# Output of a DFT surrogate for known or invented materials (not calculations)

crystal & space group & functional & VBM depth below vacuum [eV] \\
\hline
(110)-oriented Co2TlAsO4 surface & Pbam, no. 55 & ML-DFT (r2SCAN) & 4.89 \\